Predictions of a model fitted to DFT for possibly hypothetical materials (not calculations):

## amorphous Sn16As15Ge9Se60
ML-r2SCAN with HSE06's shift results
remark: a learned potential made the glass; this method failed a lab check
estimated Tauc gap energy E_T: 1.3 eV

## amorphous Ti73Al15Zn12 oxide
ML-r2SCAN with HSE06's shift results
remark: a learned potential made the glass; this method failed a lab check
estimated Tauc gap energy E_T: 4.1 eV

## a-Sn0.92Y0.08OxNy (N/(N+O) = 0.19)
ML-r2SCAN with HSE06's shift results
remark: a learned potential made the glass; this method failed a lab check
estimated Tauc gap energy E_T: 2.2 eV

## a-SiO2-B2O3-Li2O (22.7 mol% B2O3 and 10.7 mol% Li2O, balance SiO2)
ML-r2SCAN with HSE06's shift results
remark: a learned potential made the glass; this method failed a lab check
estimated Tauc gap energy E_T: 7.6 eV